# Machine-learning estimates for possibly hypothetical materials (not calculations)

Sc2Se3 (space group Cc), Sc vacancy, in the growth that favours it most by ML-r2SCAN+rVV10 with HSE06 band edges (remark: further charges may be stable) => formation energy with Fermi level in mid gap 1.00 eV
rhombohedral WN2 (space group No. 146) by ML-r²SCAN => shear modulus 36.1 GPa
cubic BeS (space group No. 216), Be interstitial migration, ion charge: 2, path: the easiest by ML-r2SCAN on a learned potential's paths => migration barrier 0.77 eV
OsTi in contact with amorphous SiO2 by ML-r²SCAN (remark: a learned potential made the glass; this method failed a lab check) => effective work function 3.84 eV
Ca3Mn2O5 (space group Cmc21) by ML-r²SCAN => bulk modulus 115 GPa
amorphous C:H (38 at.% H, ρ = 2.240 g/cm³) by ML-r2SCAN+rVV10 (remark: a learned potential made the glass) => formation energy 0.25 eV/atom
Sr4MnTaO8 (space group Cmmm), (113) surface by ML-r2SCAN+U => surface energy 1.09 J/m²
CaErSe2 (space group P4/mmm), (114) surface by ML-r2SCAN+rVV10 => work function 2.36 eV